Estimates, from a fitted model

Columns: ML-estimated Debye temperature Θ_D [K]; ML-estimated fusion temperature [K]; ML-estimated enthalpy of formation from the elements [eV/atom]; ML-estimated bulk modulus [GPa]; ML-estimated room-temperature thermal conductivity [W/mK]
HoTlS<sub>2</sub>: 210 1600 -1.67 49 1.33
Sn0.3Ti0.7Te2: 175 1200 -0.61 29 2.83
Li<sub>2</sub>PtSb: 256 1400 -0.71 90 36.3
Zr<sub>0.89</sub>Te<sub>0.9</sub>Pb<sub>0.1</sub>Se<sub>0.11</sub>: 261 1900 -1.08 79 1.56
Zn<sub>7.98</sub>B<sub>0.02</sub>Cu<sub>5</sub> [I-43m]: 416 1000 -0.13 120 65
Hf2AlN: 420 2500 -1.16 180 30.9
Au0.21Pd0.79Te2: 204 980 -0.26 63 12.9
Rh<sub>0.19</sub>Co<sub>0.81</sub>: 421 1700 -0.02 190 94
GeMo<sub>2</sub>Se<sub>8</sub>I<sub>14</sub>O<sub>2</sub>: 119 490 -0.30 12 0.63
CeCo₄Si₈: 571 1600 -0.54 150 8.5
Ca<sub>1.19</sub>Ni<sub>12.81</sub>As<sub>7</sub>: 336 1400 -0.42 150 9.2
PrPd₂P₀.₆Ge₁.₄: 289 1600 -0.93 120 17.7
Pr3Rh4Ge4: 280 1700 -0.94 120 8.9
DyRe2: 242 2700 -0.22 210 12.7
LaAlIO<sub>0.92</sub>F<sub>0.08</sub>: 211 1400 -2.26 40 2.37
CrSnTe: 213 1100 -0.25 55 4.82
Ru<sub>2</sub>CuAl: 400 1700 -0.24 210 38.0
LaSr<sub>0.51</sub>Ba<sub>0.49</sub>NiO<sub>4</sub>: 369 1800 -2.69 120 3.32
lithium aluminum disulfide (LiAlS<sub>2</sub>): 420 1500 -1.50 50 10.4
Ca<sub>2</sub>Al<sub>6</sub>Hg<sub>3</sub>S<sub>14</sub>: 265 1300 -1.26 46 0.81
V3FeTe6: 193 1200 -0.42 46 1.66
Mo<sub>5</sub>PAs<sub>2</sub>: 385 1900 -0.35 220 11.4
AlZrPt<sub>2</sub>: 198 2000 -1.10 190 13.5
TmAgCd2: 206 1100 -0.31 74 37.2